crystal  symmetry  case  functional  remark  result
C$_4$H$_6$DyBrS$_6$  C2/m, #12  (001) surface, from the bulk band edges  ML-r2SCAN+rVV10  4f levels left out  E$_{vac}$ − E$_{VBM}$ 6.18 eV
GaSn  P63/mmc  -  ML-r2SCAN meta-GGA  -  electrical resistivity at 300 K 10.4 μΩ-cm
CoSi$_2$(111)/ML PtSe$_2$ junction  -  -  ML-r2SCAN+rVV10 with HSE06 band edges  this method failed a lab check  Φ$_{Bn}$ 0.89 eV
Y$_{0.8}$Hf$_{0.2}$O$_{1.6}$/GaN  -  -  ML-r2SCAN with hybrid band edges  a learned potential made the glass; this method failed a lab check  CBO (insulator relative to the semiconductor) 1.49 eV
Na2Pt3P  P4332  -  ML-r2SCAN meta-GGA  -  estimated bandgap energy 0.00 eV
RbGe2SiP3  Pmc21  at 300 K  ML-r2SCAN meta-GGA  -  lattice thermal conductivity κ$_l$ in the absence of isotopic disorder 2.54 W m-1 K-1
Sc$_5$CuAl$_4$  P4/mmm, #123  diffusion of interstitial Sc, path: the easiest  ML-r2SCAN on a learned potential's paths  -  diffusion barrier 0.40 eV
Sc$_4$W$_2$Si$_3$C$_3$  C2/c, #15  -  ML-r2SCAN, from the Fermi surface  -  mean free-carrier plasma frequency ω$_{pl}$ 2.34 eV
Y$_{31}$Ge$_{21}$Sb$_8$Se  P2/m, #10  -  ML-r2SCAN+rVV10  -  modulus of elasticity in shear 48.8 GPa
NaSn  I41/acd  -  ML-HSE06 hybrid DFT  -  high-frequency dielectric constant 17.2
amorphous Ga21As23Se56  -  -  an ML model of a learned potential  -  mass density 4.49 g/cc
amorphous As75Sr25 oxynitride with 10% N  -  -  ML-HSE06 hybrid DFT  a learned potential made the glass  estimated bandgap with tail states 3.90 eV